Predictions of a model fitted to DFT (not first-principles results):

We ran ML-r2SCAN on barium manganese boride (BaMnB) (#64) and found that its width of hyperbolic range is 0.00 eV.
When the V_{O}^0 defect in dysprosium titanium oxide (DyTi2O) (#65) is calculated with ML-r2SCAN (remark: 4f moments left out), the change of the net moment by a vacancy is 0.01 μB.
When Zn(TaH3)CO3 (#123) is calculated with ML-r2SCAN and r2SCAN+rVV10, the birefringence is 0.10.
We ran ML-r2SCAN+rVV10 shifted to the HSE06 gap on Eu(NH3)2(GaH4)2 (#60) and found that its efficiency of an ideal solar cell 0.5 μm thick by direct absorption is 5 %.